Calculated results with some random noise added

- 4H-SiC, complex formed by a hydrogen interstitial and a sulfur dopant on a carbon site: approximate HSE pair binding energy (neutral pair from neutral constituents, positive means attraction) 2.69 eV